The following values are all machine-learning estimates of the named functional's results, rather than calculations or measurements. Some random noise has been added.

We consider one C atom in an interstitial position at the Si(110) face beneath a layer of MoN (rock salt) (remark: an idealized interface), for which the ML-r2SCAN segregation energy (dopant energy at the best interface site minus that inside the semiconductor) is about -2.42 eV.
Within ML-r2SCAN, the bulk-to-interface transfer energy (dopant energy at the best interface site minus that in the semiconductor) for Ti on SiGe(001) with the Co interstitial at the interface (remark: an idealized interface) comes to about -2.3 eV.
For the Ca5Si3 (relaxed from COD 1525743)/Ge(111) interface with one Bi atom in place of a host Ge atom (remark: an idealized interface), the interfacial segregation energy (energy at the preferred interface site, taking the semiconductor interior as zero) at the ML-r2SCAN level of theory is -1.0 eV.
The ML-r2SCAN data give the interfacial segregation energy (energy at the preferred interface site, taking the semiconductor interior as zero) for amorphous AlO1.29N0.14 on Si(001) with substitutional Zn on the Si site at the interface (remark: an idealized interface; a learned potential made the glass) as -0.16 eV.
The short answer is that the ML-r2SCAN solute segregation energy (energy with the dopant at its preferred interface site less that with it in the semiconductor) for S substituting for Si at the boundary between SiGe(001) and a film of VSi2 (CrSi2 type) (remark: an idealized interface) is about -2.7 eV.
